Estimates from a network trained on simulations for possibly hypothetical materials (not simulated directly)

When Ga<sub>17</sub>Ge<sub>40</sub>Te<sub>43</sub> glass is calculated with ML-r2SCAN+rVV10 (remark: a learned potential made the glass), the density ρ is 5.40 g cm⁻³.
When amorphous Ge22Se49Te29 is calculated with ML-r2SCAN+rVV10 (remark: a learned potential made the glass), the density ρ is 4.65 g cm⁻³.
When Y<sub>2</sub>TeSe<sub>2</sub> (P-1, No. 2) is calculated with ML-r2SCAN+rVV10, the directionally averaged lattice thermal conductivity κ<sub>l</sub> at room temperature for a monoisotopic composition (Peierls–Boltzmann equation, r2SCAN) is 3.22 W m-1 K-1.
When C<sub>10</sub>H<sub>16</sub>Cl<sub>2</sub>Si<sub>2</sub> (P2<sub>1</sub>/c, No. 14) is calculated with ML-r2SCAN and r2SCAN+rVV10, the electronic contribution to the dielectric constant is 2.72.
We ran ML-r2SCANh on Ba<sub>8</sub>Sr<sub>8</sub>Ti<sub>15</sub>SiO<sub>48</sub> (I4mm, No. 107) and found that its enthalpy of formation is -3.45 eV atom⁻¹.
We ran ML-r2SCAN+D4 on Zr<sub>3</sub>Se<sub>2</sub>O<sub>4</sub> (P3m1, No. 156) and found that its enthalpy of formation is -2.95 eV atom⁻¹.
We ran ML-HSE06 on InAlWO6 (P321) and found that its estimated band gap is 4.32 eV.
We ran ML-r2SCAN on amorphous Pd43Zr38Si19 oxide (remark: a learned potential made the glass) and found that its static dielectric constant is 15.0.
We ran ML-r2SCAN on GdHS (P-6m2) and found that its electronic contribution to the dielectric constant is 7.38.
We ran ML-r2SCAN on a dilute S solute in Au (Fm-3m) and found that its heat of solution ΔH<sub>sol</sub> from the pure element is 1.44 eV.
We ran ML-r2SCAN with HSE06 band edges on F<sub>S</sub> in BaPd<sub>2</sub>S<sub>4</sub> (P2<sub>1</sub>/m, No. 11) (remark: further charges may be stable) and found that its transition level ε(+1/0) measured from the VBM is 0.40 eV.
We ran ML-r2SCAN on Al<sub>3</sub>CuNi<sub>4</sub>AuI (Pmmm, No. 47) and found that its ħω_p is 3.99 eV.